# Learned estimates of DFT results (not simulated directly)

Co6ZnAl (space group P4/mmm, tetragonal) / ML-r2SCAN / plasma energy: 5.96 eV
La2MnLiN (space group P4/mmm, tetragonal) / ML-r2SCAN / plasma energy: 2.86 eV
La9Y3Th4 (space group R3m, rhombohedral) / ML-r2SCAN / plasma energy: 2.32 eV
Ta2FeSi2 (space group C2/m, monoclinic) / ML-r2SCAN / plasma energy: 1.89 eV